Estimates from a network trained on simulations

[ML-r²SCAN+rVV10 with HSE06 band edges] Cd(10-10)/SnS monolayer junction (remark: this method failed a lab check): Schottky barrier to the conduction band = 0.84 eV
[ML-r²SCAN+rVV10 with HSE06 band edges] Co(0001)/GaTe monolayer junction (remark: this method failed a lab check): Schottky barrier to the conduction band = 0.57 eV
[ML-r²SCAN+rVV10 with HSE06 band edges] NbC(100)/PtTe2 monolayer junction (remark: this method failed a lab check): Schottky barrier to the conduction band = 0.50 eV
[ML-r²SCAN+rVV10 with HSE06 band edges] Cu3Au(111)/MoS2 monolayer junction (remark: this method failed a lab check): Schottky barrier to the conduction band = 0.50 eV